Rough figures, taken from calculations and perturbed at random

Task: estimate the approximate HSE06 result for an interstitial N atom directly beside Ti occupying one Si site in 4H-SiC (remark: Ti_Si–N_i can rearrange into a lower defect; N_i can rearrange into a lower defect).
Answer: binding energy (positive if they attract) (Fermi level at mid-gap) 1.13 eV

Q: What does approximate HSE06 give for the Mg_Al-Zn_Al pair in α-Al2O3?
A: The binding energy (positive if they attract) (Mg_Al(0) + Zn_Al(+1) → Mg_Al–Zn_Al(+1)) is 0.26 eV.

Q: What does approximate HSE06 give for a complex of a vacant Al site and a vacancy on the O site in rhombohedral LaAlO3?
A: The complex binding energy, v_Al(-3) + v_O(+2) → v_Al–v_O(-1) is 1.85 eV.

Q: What does approximate HSE06 give for N on the O site next to a H atom at an interstitial site in bixbyite In2O3 (remark: N_O–H_i(+4) may not be converged)?
A: The binding energy of the complex formed via N_O(+3) + H_i(+1) → N_O–H_i(+4) is -0.57 eV.